# ML estimates for materials that may not exist (not first-principles results)

ML-DFT-r2SCAN predicts that Ge and Cu on each other's sites in ScCu2Ge2 (space group I4/mmm) (charge: 0) has an E$_f$ (close antisite pair) of 1.44 eV.

ML-DFT-r2SCAN gives the (110) surface of MgPd3Au (space group C2/c) a surface formation energy of 1.46 J/m2.

ML-HSE06 with spin–orbit coupling predicts that a GaAsP (12.5% P)/InAlP (12.5% In) heterostructure, (110) orientation, at the in-plane lattice constant of AlP (remark: this method failed a lab check) has a hole barrier from the first layer into the second layer of 1.12 eV.

ML-r²SCAN, quasi-harmonic to first order gives orthorhombic Ca$_3$Sc$_3$InGa$_2$O$_{12}$ (space group Pnma) an average linear CTE at 300 K (r2SCAN) of 8.6 ppm/°C.

ML-DFT-r2SCAN predicts that Si at infinite dilution in hexagonal zirconium (Zr) (space group P6$_3$/mmc) has a solution energy relative to the elemental solute of -0.98 eV.

ML-HSE06 with spin–orbit coupling predicts that a GaSb/Hg$_{0.4375}$Cd$_{0.125}$Mg$_{0.4375}$Se heterostructure, (001) orientation, at the in-plane lattice constant of GaSb (remark: this method failed a lab check) has an electron barrier from the first layer into the second layer of -0.64 eV.

ML-r²SCAN+rVV10 gives K₃Na₂RbSb₂ (space group P3m1) a valence-band hole effective mass of 2.78 m₀.

ML-r²SCAN+rVV10 gives amorphous Si78Al22 oxynitride with 6% N (remark: a learned potential made the glass) a density of 2.38 g cm⁻³.

ML-DFT-r2SCAN predicts that rhombohedral Pd$_8$Cu$_3$Ag$_5$ (10$\bar{1}$1) (space group R$\bar{3}$m) has a ΔE_F* (r2SCAN) of -0.07 eV.

ML-r²SCAN+rVV10 with HSE06 band edges gives the KBr(110)–CuZn(110) interface a Schottky barrier Φ$_n$ of 2.64 eV.

ML-DFT-r2SCAN predicts that monoclinic Ba$_3$Ga$_3$N$_5$ (space group C2/c) has an E$_f$ of -0.69 eV/atom.

ML-DFT-r2SCAN predicts that amorphous tantalum-niobium-boron (48 at.% Ta, 6 at.% Nb and 46 at.% B) (remark: a learned potential made the glass) has a density of 12.84 g cm⁻³.

ML-DFT-r2SCAN predicts that crystalline RuN on amorphous HfO2 (remark: a learned potential made the glass) has a W$_{sep}$ (unrelaxed) of 1.84 J/m2.

ML-DFT-r2SCAN gives NbCl5As (space group Fm-3m) an E$_f$ of -1.19 eV/atom.

ML-DFT-r2SCAN predicts that monoclinic Al$_3$NbO$_6$ (space group Cm) has an optical dielectric constant of 4.41.

an ML model of the study of adsorption in HSE06 (starting from r²SCAN's structures) predicts that the (010) surface plane of orthorhombic lanthanum tantalate (LaTaO$_4$) (space group Pbcm) has an adsorption energy E$_{ads}$ of CO calculated with the HSE06 hybrid functional of -0.21 eV.